Surrogate-model predictions

With estimated r²SCAN+rVV10, we obtain for PtGe2(110)/Ru(10-10) an ideal work of separation of 3.4 J/m2.

With estimated r²SCAN+rVV10, we obtain for I-42d CdSnP2(110) on P4/nmm PrSF(001) an ideal work of separation of 0.6 J/m2.